# Output of a DFT surrogate for materials that may not exist (not calculations)

When AlSb/GaAs0.6875Sb0.3125 on Si0.625Ge0.375(001) is calculated with ML-HSE06 with spin–orbit coupling (remark: this method failed a lab check), the valence-band edge of AlSb above that of GaAs0.6875Sb0.3125 is 0.2 eV. We ran ML-HSE06 with spin–orbit coupling on Ge/In0.1875Ga0.8125As on Al0.5Ga0.5As(001) (remark: this method failed a lab check) and found that its valence-band edge of Ge above that of In0.1875Ga0.8125As is 0.5 eV. We ran ML-HSE06 with spin–orbit coupling on the In0.25Al0.6875Ga0.0625As0.75P0.25/AlAs1−xPx (x = 0.375) heterojunction on GaAs(001) (remark: this method failed a lab check) and found that its valence-band edge of In0.25Al0.6875Ga0.0625As0.75P0.25 above that of AlAs0.625P0.375 is 0.3 eV. When the In0.4375Al0.3125Ga0.25As/GaP1−xSbx (x = 0.1875) heterojunction on AlAs0.25P0.75(001) is calculated with ML-HSE06 with spin–orbit coupling (remark: this method failed a lab check), the valence-band edge of In0.4375Al0.3125Ga0.25As above that of GaP0.8125Sb0.1875 is 0.1 eV. We ran ML-HSE06 with spin–orbit coupling on the ZnS1−xSex (x = 0.8125)/ZnxMg1−xS (x = 0.1875) heterojunction on GaAs(110) (remark: this method failed a lab check) and found that its valence-band edge of ZnS0.1875Se0.8125 above that of Zn0.1875Mg0.8125S is 1.3 eV. When In0.5625Al0.4375As/InP on InAs0.5625P0.4375(001) is calculated with ML-HSE06 with spin–orbit coupling (remark: this method failed a lab check), the valence-band edge of In0.5625Al0.4375As above that of InP is 0.2 eV. We ran ML-HSE06 with spin–orbit coupling on the Si1−xGex (x = 0.46875)/AlAs heterojunction on GaAs(001) (remark: this method failed a lab check) and found that its valence-band edge of Si0.53125Ge0.46875 above that of AlAs is 0.8 eV. When Al0.125Ga0.875As/In0.5625Al0.375Ga0.0625P on InAs(001) is calculated with ML-HSE06 with spin–orbit coupling (remark: this method failed a lab check), the valence-band edge of Al0.125Ga0.875As above that of In0.5625Al0.375Ga0.0625P is 0.5 eV. When the Al0.0625Ga0.9375As0.5Sb0.5/In0.25Al0.125Ga0.625As0.5P0.5 heterojunction on GaAs0.5625P0.4375(001) is calculated with ML-HSE06 with spin–orbit coupling (remark: this method failed a lab check), the valence-band edge of Al0.0625Ga0.9375As0.5Sb0.5 above that of In0.25Al0.125Ga0.625As0.5P0.5 is 0.9 eV. We ran ML-HSE06 with spin–orbit coupling on the HgxCd1−xS (x = 0.6875)/ZnxCd1−xSe (x = 0.5625) heterojunction on InP(001) (remark: this method failed a lab check) and found that its valence-band edge of Hg0.6875Cd0.3125S above that of Zn0.5625Cd0.4375Se is -0.1 eV. We ran ML-HSE06 with spin–orbit coupling on the Al0.3125Ga0.6875As0.75P0.25/AlAs heterojunction on In0.8125Ga0.1875P(001) (remark: this method failed a lab check) and found that its valence-band edge of Al0.3125Ga0.6875As0.75P0.25 above that of AlAs is 0.4 eV. We ran ML-HSE06 with spin–orbit coupling on the MgS1−xSex (x = 0.625)/ZnxCd1−xSe (x = 0.5) heterojunction on GaAs0.125P0.875(001) (remark: this method failed a lab check) and found that its valence-band edge of MgS0.375Se0.625 above that of Zn0.5Cd0.5Se is -1.0 eV.